Machine-learning estimates, not calculations

Within estimated r2SCAN+rVV10, Sc(0001) on Al-ended Nb2AlC(0001) (211 MAX structure) (remark: this method has passed no lab check, and failed one on pairs that react) is found to have a work of separation of 3.32 J/m2.

Cu(111) on Bi2O3(010) (bismite structure) was studied in estimated r2SCAN+rVV10 (remark: this method failed a lab check: a work of adhesion's change between two substrates), where its work of separation equals 0.74 J/m2.

Within estimated r2SCAN+rVV10, lead telluride (100) on a strontium hydride bromide (001) substrate is found to have a work of separation of 0.22 J/m2.

Within estimated r2SCAN+rVV10, potassium bismuth sulfide (11-20) on a germanium(111) substrate is found to have a work of separation of 0.94 J/m2.

Within estimated r2SCAN+rVV10, Pd3Sn(111) on a tin(101) substrate is found to have a work of separation of 2.14 J/m2.

Within estimated r2SCAN+rVV10, P42/mnm TaO2(110) on P4/mmm CoPt(001) is found to have a work of separation of 2.47 J/m2.

Pm-3m TiRu(111) on Cmcm VB(010) was studied in estimated r2SCAN+rVV10, where its work of separation equals 4.77 J/m2.

Within estimated r2SCAN+rVV10, P63/mmc Be(0001) on P-3m1 BaMg2As2(10-11) (remark: this method failed a lab check: work of separation) is found to have a work of separation of 0.88 J/m2.

Within estimated r2SCAN+rVV10, silver gallium sulfide (101) on a cubic copper(I) iodide (100) substrate is found to have a work of separation of 0.45 J/m2.

manganese arsenide (10-11) on a scandium diboride (11-20) substrate was studied in estimated r2SCAN+rVV10, where its work of separation equals 2.69 J/m2.

Within estimated r2SCAN+rVV10, I4/mcm Ta2Ni(110) on F-43m CuI(100) (remark: this method failed a lab check: work of separation) is found to have a work of separation of 2.1 J/m2.

lithium(100) on a titanium(10-10) substrate was studied in estimated r2SCAN+rVV10, where its work of separation equals 1.88 J/m2.

Within estimated r2SCAN+rVV10, platinum monogermanide (011) on a Co2FeAl(111) substrate is found to have a work of separation of 3.3 J/m2.

Pmmn RuB2(110) on F-43m NdPdBi(110) was studied in estimated r2SCAN+rVV10 (remark: this method failed a lab check: work of separation), where its work of separation equals 2.32 J/m2.

thulium(0001) on a PdCoO2(0001) substrate was studied in estimated r2SCAN+rVV10, where its work of separation equals 6.32 J/m2.

Sr2Ru3O10(10-1) on a copper aluminum disulfide (101) substrate was studied in estimated r2SCAN+rVV10 (remark: this method failed a lab check: work of separation), where its work of separation equals 1.49 J/m2.

Within estimated r2SCAN+rVV10, FeCo(110) on a MgPd(110) substrate is found to have a work of separation of 3.25 J/m2.

P4/mbm Mo3B2(100) on P42/mnm TaO2(110) was studied in estimated r2SCAN+rVV10, where its work of separation equals 2.68 J/m2.

Within estimated r2SCAN+rVV10, YCo5(10-10) on a Pt2Si3(0001) substrate is found to have a work of separation of 4.13 J/m2.

YCu5(10-10) on a niobium diboride (10-11) substrate was studied in estimated r2SCAN+rVV10, where its work of separation equals 2.82 J/m2.

cesium hexachloroplatinate (111) on a cesium peroxide (010) substrate was studied in estimated r2SCAN+rVV10, where its work of separation equals 0.5 J/m2.

sodium(110) on a SrBiO3(010) substrate was studied in estimated r2SCAN+rVV10 (remark: this method failed a lab check: work of separation), where its work of separation equals 1.91 J/m2.

Within estimated r2SCAN+rVV10, titanium aluminide (001) on a titanium monosilicide (210) substrate is found to have a work of separation of 3.95 J/m2.

I41/amd Sn(101) on Fm-3m Rh(110) was studied in estimated r2SCAN+rVV10, where its work of separation equals 3.91 J/m2.